Machine-learning estimates, not calculations

{"compound": "orthorhombic V₃B₄(001)/trigonal SrMg₂As₂(10-11) interface", "method": "ML-estimated r2SCAN+rVV10", "remark": "this method failed a lab check: work of separation", "interfacial work of separation [J/m2]": 1.53}
{"compound": "Os(0001) on RuB2(210) (ruthenium diboride structure)", "method": "ML-estimated r2SCAN+rVV10", "remark": "this method has passed no lab check, and failed one on pairs that react", "interfacial work of separation [J/m2]": 4.21}
{"compound": "Ru(0001)/rutile-structured IrO₂(101) stack", "method": "ML-estimated r2SCAN+rVV10", "remark": "this method has passed no lab check, and failed one on pairs that react", "interfacial work of separation [J/m2]": 3.54}
{"compound": "orthorhombic AuSn₄(001)/monoclinic NbAs₂(20-1) interface", "method": "ML-estimated r2SCAN+rVV10", "interfacial work of separation [J/m2]": 1.26}